Surrogate-model predictions

{"formula": "Cu(110)/Li(110)", "xc": "ML-r2SCAN+rVV10", "work of separation [J/m²]": 2.2}
{"formula": "P4/mmm CoPt(001) on Fd-3m Si(110)", "xc": "ML-r2SCAN+rVV10", "remark": "this method failed a lab check: work of separation", "work of separation [J/m²]": 4.69}
{"formula": "Fd-3m NdMg2(111) on I4/mmm Pt2Si(101)", "xc": "ML-r2SCAN+rVV10", "work of separation [J/m²]": 3.25}
{"formula": "Ni(100)/LiPd(10-10)", "xc": "ML-r2SCAN+rVV10", "work of separation [J/m²]": 3.42}
{"formula": "P63/mmc Zn(0001) on Cmcm InPO4(010)", "xc": "ML-r2SCAN+rVV10", "remark": "this method failed a lab check: work of separation", "work of separation [J/m²]": 0.7}
{"formula": "Li2CeP2(0001)/BaMg2Sb2(0001)", "xc": "ML-r2SCAN+rVV10", "work of separation [J/m²]": 0.65}
{"formula": "WN(10-10)/RuAs2(101)", "xc": "ML-r2SCAN+rVV10", "remark": "this method failed a lab check: work of separation", "work of separation [J/m²]": 1.09}
{"formula": "MoN(10-10)/ZrH2(101)", "xc": "ML-r2SCAN+rVV10", "work of separation [J/m²]": 2.86}
{"formula": "ZrS(001)/AgCuS(010)", "xc": "ML-r2SCAN+rVV10", "remark": "this method failed a lab check: work of separation", "work of separation [J/m²]": 0.78}
{"formula": "GaP(100)/BiOBr(001)", "xc": "ML-r2SCAN+rVV10", "work of separation [J/m²]": 0.37}
{"formula": "Ce(111) on top of MgB-terminated aluminium diboride-structured MgB2(10−14)", "xc": "ML-r2SCAN+rVV10", "remark": "this method has passed no lab check, and failed one on pairs that react", "work of separation [J/m²]": 2.92}
{"formula": "CsF(110)/CuGaTe2(110)", "xc": "ML-r2SCAN+rVV10", "work of separation [J/m²]": 0.63}
{"formula": "TiAl(001)/CuAl2(101)", "xc": "ML-r2SCAN+rVV10", "work of separation [J/m²]": 3.78}
{"formula": "P-3m1 PtSe2(0001) on P42/mnm TaO2(110)", "xc": "ML-r2SCAN+rVV10", "work of separation [J/m²]": 0.45}
{"formula": "Zr5Te4(100)/Cu2GeSe3(010)", "xc": "ML-r2SCAN+rVV10", "remark": "this method failed a lab check: work of separation", "work of separation [J/m²]": 1.13}
{"formula": "Fm-3m Ar(111) on P42/mnm TiO2(100)", "xc": "ML-r2SCAN+rVV10", "work of separation [J/m²]": 0.15}
{"formula": "HfMo2(111)/HoTl(110)", "xc": "ML-r2SCAN+rVV10", "work of separation [J/m²]": 3.39}
{"formula": "Cu2SnTe3(010)/ZnSnSb2(110)", "xc": "ML-r2SCAN+rVV10", "remark": "this method failed a lab check: work of separation", "work of separation [J/m²]": 0.95}
{"formula": "SiTe2(0001)/Na2Se(111)", "xc": "ML-r2SCAN+rVV10", "remark": "this method failed a lab check: work of separation", "work of separation [J/m²]": 0.21}
{"formula": "Ti6O(0001)/ScAlN2(100) [wurtzite (11-20)]", "xc": "ML-r2SCAN+rVV10", "remark": "this method failed a lab check: work of separation", "work of separation [J/m²]": 3.87}
{"formula": "Zr(0001) on top of scheelite-structured CaMoO4(001)", "xc": "ML-r2SCAN+rVV10", "remark": "this method failed a lab check: a work of adhesion's change between two substrates", "work of separation [J/m²]": 2.79}
{"formula": "I4/m Nb21S8(100) on Pm-3m LaSn3(100)", "xc": "ML-r2SCAN+rVV10", "work of separation [J/m²]": 2.32}
{"formula": "NdPt2(111)/Ti(10-10)", "xc": "ML-r2SCAN+rVV10", "work of separation [J/m²]": 3.92}
{"formula": "I4/mmm Na2HgO2(001) on F-43m ScAuSn(100)", "xc": "ML-r2SCAN+rVV10", "work of separation [J/m²]": 0.55}
{"formula": "V3S(110)/SiGe(110)", "xc": "ML-r2SCAN+rVV10", "remark": "this method failed a lab check: work of separation", "work of separation [J/m²]": 2.45}
{"formula": "Co2FeAl(111)/Zr(0001)", "xc": "ML-r2SCAN+rVV10", "work of separation [J/m²]": 4.66}
{"formula": "Pnma Co2Si(100) on Pm-3m LaPb3(100)", "xc": "ML-r2SCAN+rVV10", "work of separation [J/m²]": 2.86}
{"formula": "ZrRu(100)/Zr2Si(001)", "xc": "ML-r2SCAN+rVV10", "work of separation [J/m²]": 5.39}
{"formula": "PdTe(0001)/Ti5Te4(100)", "xc": "ML-r2SCAN+rVV10", "work of separation [J/m²]": 1.07}
{"formula": "fcc Co(100)/Rb2S3(010)", "xc": "ML-r2SCAN+rVV10", "remark": "this method failed a lab check: work of separation", "work of separation [J/m²]": 2.49}
{"formula": "Zr3Te(110)/Ca(100)", "xc": "ML-r2SCAN+rVV10", "work of separation [J/m²]": 1.84}
{"formula": "TiSb2(101)/TbMg(100)", "xc": "ML-r2SCAN+rVV10", "work of separation [J/m²]": 2.56}